Compound; Method; Remark; E_c − E_F at the interface [eV]
Sc(0001)/ML WSe₂; ML-r²SCAN+rVV10 with HSE06 band edges; this method failed a lab check; 0.69
Ru(112̄0)/ML Bi₂Se₃; ML-r²SCAN+rVV10 with HSE06 band edges; this method failed a lab check; -0.45
Nb₂CS₂/ML MoSe₂; ML-r²SCAN+rVV10 with HSE06 band edges; this method failed a lab check; 1.64
Rh(110)/ML MoSSe (S side down); ML-r²SCAN+rVV10 with HSE06 band edges; this method failed a lab check; 0.71